{"formula": "ZnIn2Te4", "sg": "P-42m", "xc": "ML-r2SCAN shifted to the HSE06 gap", "index of refraction at 589 nm": 3.47}
{"formula": "Gd2AlCrO6", "sg": "P21/c", "xc": "ML-r2SCAN+U shifted to the HSE06 gap", "index of refraction at 589 nm": 2.07}
{"formula": "Rb3CaHAs2O8", "sg": "C2/m, No. 12", "xc": "ML-r2SCAN shifted to the HSE06 gap", "index of refraction at 589 nm": 1.67}
{"formula": "Ba3LaTlSe6", "sg": "R-3c", "xc": "ML-r2SCAN+rVV10 shifted to the HSE06 gap", "index of refraction at 589 nm": 2.97}
{"formula": "AsF3", "sg": "P212121, No. 19", "xc": "ML-r2SCAN shifted to the HSE06 gap", "index of refraction at 589 nm": 1.59}
{"formula": "Ca2(CN2)I2", "sg": "P63", "xc": "ML-r2SCAN shifted to the HSE06 gap", "index of refraction at 589 nm": 2.00}
{"formula": "LuIn3Si4O14", "sg": "P-1, No. 2", "xc": "ML-r2SCAN shifted to the HSE06 gap", "index of refraction at 589 nm": 1.78}
{"formula": "BaZr2O6", "sg": "P312, No. 149", "xc": "ML-r2SCAN shifted to the HSE06 gap", "index of refraction at 589 nm": 1.89}
{"formula": "Ba3Hf2Sc4Nb6O28", "sg": "P21/c, No. 14", "xc": "ML-r2SCAN shifted to the HSE06 gap", "index of refraction at 589 nm": 2.15}
{"formula": "ZnZrO3", "sg": "R-3", "xc": "ML-r2SCAN shifted to the HSE06 gap", "index of refraction at 589 nm": 2.08}
{"formula": "WOBr3", "sg": "P42/mnm", "xc": "ML-r2SCAN+U+rVV10 shifted to the HSE06 gap", "index of refraction at 589 nm": 3.01}
{"formula": "Li3Sr2YbBiSb2", "sg": "Amm2, No. 38", "xc": "ML-r2SCAN+rVV10 shifted to the HSE06 gap", "index of refraction at 589 nm": 3.34}
{"formula": "Rb2LaScS4", "sg": "P2/m, No. 10", "xc": "ML-r2SCAN shifted to the HSE06 gap", "index of refraction at 589 nm": 2.31}
{"formula": "Ca2H3I", "sg": "Pmc21, No. 26", "xc": "ML-r2SCAN shifted to the HSE06 gap", "index of refraction at 589 nm": 2.12}
{"formula": "Sn16H32Cl2Ga2N2O2", "sg": "P-1, No. 2", "xc": "ML-r2SCAN+rVV10 shifted to the HSE06 gap", "index of refraction at 589 nm": 2.77}
{"formula": "LiTcF5", "sg": "C2/c, No. 15", "xc": "ML-r2SCAN shifted to the HSE06 gap", "index of refraction at 589 nm": 1.58}
{"formula": "CaGe(SO4)2", "sg": "R-3m, No. 166", "xc": "ML-r2SCAN shifted to the HSE06 gap", "index of refraction at 589 nm": 1.82}
{"formula": "AcLu3Ta4V4O24", "sg": "C2/m", "xc": "ML-r2SCAN+U shifted to the HSE06 gap", "index of refraction at 589 nm": 2.25}
{"formula": "C10H9Cl4Br3Pt", "sg": "P21/m, No. 11", "xc": "ML-r2SCAN+rVV10 shifted to the HSE06 gap", "index of refraction at 589 nm": 2.07}
{"formula": "Se4H2N2OF4", "sg": "P-421m", "xc": "ML-r2SCAN+rVV10 shifted to the HSE06 gap", "index of refraction at 589 nm": 2.02}
{"formula": "N11H12Br2O4", "sg": "C2", "xc": "ML-r2SCAN+rVV10 shifted to the HSE06 gap", "index of refraction at 589 nm": 1.79}
{"formula": "InSbO4", "sg": "P2/m, No. 10", "xc": "an ML model of an independent-particle absorption spectrum (r2SCAN+rVV10, shifted to HSE06's gap)", "index of refraction at 589 nm": 2.01}
{"formula": "CdCr2Se3S", "sg": "Imm2, No. 44", "xc": "ML-r2SCAN shifted to the HSE06 gap", "index of refraction at 589 nm": 3.67}